Within ML-DFT-r2SCAN, Fe–B–P glass (56 at.% Fe, 29 at.% B and 15 at.% P) (remark: a learned potential made the glass) is found to have an average bond length of 2.368 Å. Within ML-DFT-r2SCAN, Nb5Ta6Zr in Immm, orthorhombic is found to have a wavelength of the dip in R(λ) of 546 nm. Within ML-r2SCAN+rVV10, CsLiBrCl in P4/nmm is found to have a ΔE_f with SOC of -2.07 eV per atom. Within ML-r2SCAN+rVV10 and r2SCAN, Mo3WSe4S4 in P3m1, trigonal is found to have a position of the strongest infrared absorption band of 309 cm⁻¹. Bi2Cr5Sc5Te8 in P-3m1, trigonal was studied in ML-r2SCAN+rVV10, where its product of bulk resistivity and mean free path (ρ_0λ) along the optimal axis equals 34.7 ×10⁻¹⁶ Ω m². Y2NBr2F in Ibam, orthorhombic was studied in ML-r2SCAN+rVV10 shifted to the HSE06 gap, where its V-number equals 27.9. Ir5Cu4Y in Pmma, orthorhombic was studied in ML-DFT-r2SCAN, where its mean atomic volume equals 14.5 Å3/atom. Within ML-r2SCAN+rVV10, ZrSe2Br2 in C2/m is found to have a predicted SOC-corrected minimum direct gap of 1.31 eV. Within ML-DFT-r2SCAN, KCu2Br4 in Ia-3d, cubic is found to have a total magnetic moment per atom of 0.051 μB per atom. Within ML-DFT-r2SCAN, Ni13Sr2Ge4S in R-3, rhombohedral is found to have an interband contribution to ε_2 at 1 eV of 36.3. Within ML-DFT-r2SCAN, Ca3Fe2MoO9 in P-3m1 is found to have a bandwidth of spin-wave excitations of 90 meV. zinc peroxide in Pa-3, cubic was studied in ML-DFT-r2SCAN, where its frequency of the highest polar LO mode equals 768 cm⁻¹.